Machine-learning estimates, not calculations

Compound  Functional  Remark  Work of separation [J/m²]
film of NaCl-type HoAs(100) on tetragonal Si3Ge(112) [diamond structure (110)]  ML-predicted r2SCAN+rVV10  this method failed a lab check: work of separation  1.34
P6/mmm NbAu2(11-20) on P4/mmm FePt(101)  ML-predicted r2SCAN+rVV10  -  3.74
film of cubic LaSe(100) on NaCl-type HoS(100)  ML-predicted r2SCAN+rVV10  -  0.88
Fm-3m TiN(100) on Pnnm OsP2(010)  ML-predicted r2SCAN+rVV10  this method failed a lab check: work of separation  1.67
Al(001) deposited on O-terminated PdCoO2(0001)  ML-predicted r2SCAN+rVV10  this method has passed no lab check, and failed one on pairs that react  4.39
film of cubic ZrMo2(100) on α-Th(100)  ML-predicted r2SCAN+rVV10  -  3.38
film of trigonal HfTe2(0001) on monoclinic MgV2O6(10-1)  ML-predicted r2SCAN+rVV10  this method failed a lab check: work of separation  0.3
Y(0001) on YF3(001) (β-YF3 structure)  ML-predicted r2SCAN+rVV10  this method failed a lab check: a work of adhesion's change between two substrates  1.27
film of 413 MAX phase AlTi4N3(0001) on trigonal CaMg2As2(0001)  ML-predicted r2SCAN+rVV10  this method failed a lab check: work of separation  1.92
Fm-3m Cu(111) on Pm-3m AuZn(100)  ML-predicted r2SCAN+rVV10  -  2.99
film of B2 VTc(110) on orthorhombic YGe3(021)  ML-predicted r2SCAN+rVV10  -  3.27
film of bcc Na(110) on rhombohedral MoB2(10-11)  ML-predicted r2SCAN+rVV10  -  1.79
film of antifluorite Rh2P(110) on monoclinic SrNb2O6(010)  ML-predicted r2SCAN+rVV10  this method failed a lab check: work of separation  1.05
film of tetragonal Ti2N(111) on tetragonal MgF2(100)  ML-predicted r2SCAN+rVV10  this method failed a lab check: work of separation  0.9
P-3m1 PtSe2(0001) on Cmce Ga(100)  ML-predicted r2SCAN+rVV10  -  0.58
film of rhombohedral Bi3Se4(0001) on L12 CuAu3(111)  ML-predicted r2SCAN+rVV10  -  0.74